Estimated by a model fitted to DFT

Formula & Functional & Work of interfacial separation [J m-2] \\
\hline
BeS(111)B with a Pb$_{3}$O$_{4}$(110) overlayer & ML-predicted r2SCAN+rVV10 & 1.34 \\
MoSi$_{2}$(110) with a VB$_{2}$(10$\bar{1}$1) overlayer & ML-predicted r2SCAN+rVV10 & 3.36 \\